| Crystal | Space group | System | Theory | Remark | Formation energy with Fermi level in mid gap [eV] |
|---|---|---|---|---|---|
| Cd3 Mg2 Se4 Te1 | I4̄m2 | interstitial phosphorus atom (Pᵢ), at the allowed chemical potentials that minimize its formation energy | ML-r2SCAN+rVV10 with HSE06 band edges | further charges may be stable | 2.44 |